Machine-learning estimates, not calculations

Formula, Symmetry, Case, Method, Remark, Result
zinc-blende InP, -, Be substituting for In next to a F_P substitution, ML-estimated HSE06, shallow levels aren't counted, transition level for +1/-1 relative to the VBM 1.25 eV
zinc-blende ZnS, -, single Ga atom replacing Zn directly beside the Y_Zn substitutional defect, estimated HSE06, shallow levels aren't counted, +2/0 thermodynamic level (from VBM) 2.61 eV
diamond-cubic Ge, -, Fe interstitial beside a Cu_Ge substitution, ML-predicted HSE06, shallow levels aren't counted, position of the 0/-2 level above the VBM 0.46 eV
cubic Y2O3, -, Cl_O-Si_Y complex, surrogate HSE06, shallow levels aren't counted, ε(0/-1) above the valence band maximum 4.95 eV
beta-Ga2O3, -, Be_Ga-K_Ga pair, surrogate HSE06, shallow levels aren't counted, transition level for -1/-2 relative to the VBM 2.02 eV
rhombohedral LaAlO3, -, single Sb atom replacing La next to Be occupying one Al site, ML-estimated HSE06, shallow levels aren't counted, +2/+1 ionization level above the VBM 0.51 eV
4H-SiC, -, single Mg atom replacing Si as a nearest neighbour of As substituting for Si, surrogate HSE06, shallow levels aren't counted, energy of the +1/0 transition above the valence band top 0.31 eV
hexagonal La2O3, P-3m1, C occupying one O site paired with Mg at a site normally held by La at nearest-neighbour distance, ML-HSE06, shallow levels aren't counted, location of ε(+1/-1) above the valence band edge 3.4 eV